Estimated by a model fitted to DFT

estimated r²SCAN+rVV10 gives a Na (110)/NiSi (210) stack (remark: this method has passed no lab check, and failed one on pairs that react) a work of separation of 1.69 J/m2.

estimated r²SCAN+rVV10 gives cubic RuAl (110) on top of hexagonal MoSe2 (0001) (remark: this method failed a lab check: work of separation) a work of separation of 1.2 J/m2.

estimated r²SCAN+rVV10 gives an Y (0001)/MoC (10−10) stack (remark: this method has passed no lab check, and failed one on pairs that react) a work of separation of 4.24 J/m2.

estimated r²SCAN+rVV10 predicts that hexagonal Co (10-10) on top of hexagonal BaAgSb (0001) (remark: this method failed a lab check: work of separation) has a work of separation of 0.84 J/m2.

estimated r²SCAN+rVV10 gives a K (110)/LiF (110) stack (remark: this method failed a lab check: a work of adhesion's change between two substrates) a work of separation of 0.32 J/m2.

estimated r²SCAN+rVV10 gives cubic Xe (111) on top of monoclinic Nb2O5 (100) a work of separation of 0.16 J/m2.

estimated r²SCAN+rVV10 predicts that Al(111) on YSi(111) (CrB structure) (remark: this method has passed no lab check, and failed one on pairs that react) has a work of separation of 1.74 J/m2.

estimated r²SCAN+rVV10 gives tetragonal TaMoN (001) on top of cubic CdTe (100) (remark: this method failed a lab check: work of separation) a work of separation of 0.65 J/m2.

estimated r²SCAN+rVV10 predicts that orthorhombic NiSi (111) on top of MAX-phase Zr2InN (0001) has a work of separation of 4.46 J/m2.

estimated r²SCAN+rVV10 predicts that cubic FeCo (110) on top of trigonal MgBr2 (0001) (remark: this method failed a lab check: work of separation) has a work of separation of 0.28 J/m2.

estimated r²SCAN+rVV10 gives orthorhombic PbO (100) on top of monoclinic Te2O5 (001) a work of separation of 0.32 J/m2.

estimated r²SCAN+rVV10 gives cubic Sc3InN (111) on top of orthorhombic AlInN2 (010) [wurtzite (10-10)] (remark: this method failed a lab check: work of separation) a work of separation of 3.27 J/m2.